Machine-learning estimates, not calculations

- beta-Ga2O3, Sn occupying one Ga site directly beside W occupying one Ga site: ML-HSE06 (remark: shallow levels aren't counted) transition level below conduction band (+3/+2) 2.13 eV
- Hf0.5Zr0.5O2 in hafnia's polar orthorhombic form, with Hf and Zr in alternate (001) planes, nearest-neighbor pair of a N atom at an interstitial site and La replacing a Hf atom: ML-predicted HSE06 (remark: shallow levels aren't counted) E_C − ε(+2/+1) 4.19 eV
- cubic BN, C-on-N substitution next to a single F interstitial: estimated HSE06 (remark: shallow levels aren't counted) 0/-2 thermodynamic level below the CBM 2.74 eV
- bulk 2H-WSe2, aluminum atom occupying a tungsten site next to interstitial oxygen: estimated HSE06 (remark: shallow levels aren't counted) transition level below conduction band (-1/-2) 0.7 eV
- 2H-MoS2, C occupying one S site directly beside one Li atom in an interstitial position: surrogate HSE06 (remark: shallow levels aren't counted) CBM-referenced depth of ε(+1/0) 1.27 eV
- polar orthorhombic HfO2, C substituting for O next to In on the Hf site: ML-estimated HSE06 (remark: shallow levels aren't counted) +5/+3 level below the conduction band minimum 3.52 eV
- bixbyite In2O3 [Ia-3], nearest-neighbour configuration of the Si_O substitutional defect and the H interstitial: ML-estimated HSE06 (remark: shallow levels aren't counted) transition level below conduction band (+5/+3) 1.25 eV
- zinc-blende ZnS, Si-on-Zn substitution next to substitutional Zr on the Zn site: ML-estimated HSE06 (remark: shallow levels aren't counted) +4/+2 transition level relative to the CBM (downward) 2.02 eV
- zinc-blende GaAs, W_Ga-V_Ga complex: estimated HSE06 (remark: shallow levels aren't counted) -1/-2 thermodynamic level below the CBM 0.31 eV
- wurtzite AlN, Na on Al's site next to Zn on Al's site: surrogate HSE06 (remark: shallow levels aren't counted) -2/-3 transition level relative to the CBM (downward) 2.96 eV
- 4H-SiC [P63mc], interstitial C next to interstitial Li: surrogate HSE06 (remark: shallow levels aren't counted) transition level below conduction band (+3/+2) 2.93 eV
- bixbyite Sc2O3, F on O's site next to Hf on Sc's site: surrogate HSE06 (remark: shallow levels aren't counted) -1/-2 thermodynamic level below the CBM 0.22 eV
- monoclinic ZrO2 [P21/c], substitutional scandium on the zirconium sublattice paired with tungsten at a zirconium site: ML-estimated HSE06 (remark: shallow levels aren't counted) depth of the -1/-2 level below the CBM 0.21 eV
- zinc-blende CdTe [F-43m], tungsten in place of one cadmium atom beside substitutional chlorine on the tellurium sublattice: ML-HSE06 (remark: shallow levels aren't counted) charge transition level (+3/+2) below the conduction band minimum 1.28 eV
- quartz-type GeO2, complex of Br in place of one O atom and Nb substituting for Ge: ML-HSE06 (remark: shallow levels aren't counted) +2/+1 transition level relative to the CBM (downward) 2.01 eV
- zinc-blende AlAs, C_Al-Zr_Al pair: ML-estimated HSE06 (remark: shallow levels aren't counted) energy of the 0/-1 transition below the conduction band bottom 0.16 eV
- cubic BAs [F-43m], H interstitial directly beside one Cl atom in place of a host As atom: estimated HSE06 (remark: shallow levels aren't counted) ε(+1/0) measured down from the conduction band edge 0.59 eV
- 2H-WS2, Ge substituting for W and In at a site normally held by W side by side: ML-predicted HSE06 (remark: shallow levels aren't counted) distance of the -1/-2 level below the conduction band 1.01 eV
- rhombohedral LaAlO3, Na replacing a La atom paired with Sr replacing an Al atom: ML-estimated HSE06 (remark: shallow levels aren't counted) transition level below conduction band (+1/0) 4.81 eV
- wurtzite GaN [P63mc], S_N-Mn_i pair: ML-HSE06 (remark: shallow levels aren't counted) energy of the +3/+2 transition below the conduction band bottom 2.34 eV
- θ-Al2O3, 1NN complex of the Mg_Al substitutional defect with Ti substituting for Al: ML-HSE06 (remark: shallow levels aren't counted) 0/-1 level below the conduction band minimum 2.33 eV
- α-quartz SiO2, N on the O sublattice in the first coordination shell of a single Fe interstitial: surrogate HSE06 (remark: shallow levels aren't counted) +1/0 level below the conduction band minimum 4.06 eV
- cuprite Cu2O, one C atom in place of a host Cu atom directly beside La occupying one Cu site: ML-estimated HSE06 (remark: shallow levels aren't counted) depth of the +2/+1 level below the CBM 1.42 eV
- zinc-blende GaP, Cl_P-Ge_Ga pair: ML-HSE06 (remark: shallow levels aren't counted) E_C − ε(+1/-1) 0.06 eV